compound & space group & system & method & remark & result \\
\hline
tetragonal V3Se (110) & No. 121 & - & ML-DFT (r2SCAN) & - & E_vac − E_F 3.56 eV \\
monoclinic ordered Rb2Si0.5Sn0.5Te2O & No. 12 & - & ML-hybrid DFT (HSE06) & - & predicted bandgap energy 2.18 eV \\
Fm-3m Pt(110) on P4mm BaTiO3(100) & - & - & ML-r2SCAN+rVV10 with HSE06 band edges & this method failed a lab check & n-type Schottky barrier 0.55 eV \\
orthorhombic CsPbCrF6 & No. 74 & T = 300 K & ML-r2SCAN+U & - & lattice thermal conductivity without isotope scattering 0.80 W/m·K \\
Cs2PtH4 & Cmmm & - & ML-DFT (r2SCAN) & - & effective mass (holes) 4.3 m_0 \\
monoclinic KFeGe2O6 & No. 8 & - & ML-DFT (r2SCAN) & - & electron band mass 19.7 m_0 \\
Ra2InO3F & P4/nmm & - & ML-hybrid DFT (HSE06) & - & clamped-ion dielectric permittivity ε(∞) 3.58 \\
Sc3Mn3Te2W6 & C2/m & Mn and Sc on each other's sites, charge: 0 & ML-DFT (r2SCAN) & - & antisite pair formation energy (nearby sites) 1.48 eV \\
tetragonal ordered Ga0.5Sc0.5N & No. 122 & - & ML-DFT (r2SCAN) & - & static dielectric constant ε_0 12.7 \\
KCa2Ga & R-3m & - & ML-r2SCAN+rVV10 & - & shear modulus of elasticity 7.7 GPa \\
monoclinic ordered SrSe0.25S0.75 & No. 12 & - & ML-r2SCAN and r2SCAN+rVV10 & - & static dielectric constant ε_0 10.4 \\
non-crystalline Si25Ba8.4Sc3.3O63.3 & - & - & ML-r2SCAN+rVV10 & a learned potential made the glass & tensile modulus 59 GPa \\
monoclinic Nb5N2 & No. 15 & N/Nb site exchange, charge: 0 & ML-DFT (r2SCAN) & - & antisite pair formation energy (nearby sites) 9.42 eV \\
bilayer PdSe3 & - & - & ML-r2SCAN+rVV10 & this method failed a lab check & W_sep 0.434 J/m^2 \\
Ba3Sc4O9 & R-3m & K on Ba's site & ML-r2SCAN with HSE06 band edges & further charges may be stable & trap level E_t − E_v (0/−) 0.56 eV \\
triclinic C22H28N4O6 & No. 2 & - & ML-r2SCAN+rVV10 & - & effective mass (holes) 8.8 m_0 \\
cubic Hf4BN3 & No. 221 & - & ML-DFT-PBEsol & - & shear modulus of elasticity 177 GPa \\
cubic La(100) covered by cubic RuAl(110), coincidence cell 2 & - & - & ML-r2SCAN+rVV10 & this method failed a lab check & ideal work of separation 2.92 J/m^2 \\
Sn in contact with AlN(10-10) & - & - & ML-DFT (r2SCAN) & - & interface energy E_int 1.94 J/m^2 \\
amorphous As64Y36 oxide & - & - & ML-DFT (r2SCAN) & a learned potential made the glass & ΔE_f -2.53 eV/atom \\
interface of β-Al0.5In0.25Ga1.25O3 with β-AlInxGa1−xO3 (x = 0.5), strained to β-Al1.25Ga0.75O3 (010) & - & - & an ML model of a dielectric-dependent hybrid + SOC & this method failed a lab check & CBO (β-AlIn0.5Ga0.5O3 − β-Al0.5In0.25Ga1.25O3) -0.25 eV \\
Fd-3m CoAl2O4(110) on R-3m Sb2Te3(0001) & - & - & ML-r2SCAN+rVV10 & this method failed a lab check & ideal work of separation 0.31 J/m^2 \\
triclinic Sr4ZrN6O3 (01-1) & No. 2 & - & ML-DFT (r2SCAN) & - & ionization energy 2.80 eV \\
Mg(0001) deposited on δ-MoN-type MoN(10−11) & - & - & ML-r2SCAN+rVV10 & this method failed a lab check & ideal work of separation 2.41 J/m^2 \\
triclinic Mg11Cu2Sb8 & No. 2 & - & ML-DFT (r2SCAN) & - & r2SCAN high-frequency relative permittivity 13.9 \\
a-SiO2/a-HfO2 (oxide layer: 75% Pr + 25% Ge) & - & - & ML-DFT (r2SCAN) & a learned potential made the glass; this method failed a lab check; the HfO2 is largely crystalline & ΔV_T -0.486 V \\
Re3Nb on amorphous Al2O3 & - & - & ML-DFT (r2SCAN) & a learned potential made the glass; this method failed a lab check & effective work function 4.05 eV \\
tetragonal Pt2In8Al & No. 123 & - & ML-DFT (r2SCAN) & - & free-carrier plasma frequency 5.96 eV \\
Ni(001) deposited on rock salt-type TiC(110) & - & - & ML-r2SCAN+rVV10 & this method failed a lab check & ideal work of separation 4.91 J/m^2 \\
amorphous Mo57B24Si19 at 2.455 g/cm³ & - & - & ML-r2SCAN+rVV10 & a learned potential made the glass & energy of formation 0.05 eV/atom \\
ZnS0.0625Se0.8125Te0.125/ZnS0.0625Se0.9375 on ZnS0.1875Se0.8125(110) & - & - & ML-HSE06 + SOC & this method failed a lab check & VBO (ZnS0.0625Se0.8125Te0.125 − ZnS0.0625Se0.9375) 0.31 eV \\
non-crystalline Si35.2Al1.9O42.8N20.2 & - & - & ML-DFT (r2SCAN) & a learned potential made the glass & ΔE_f -2.22 eV/atom \\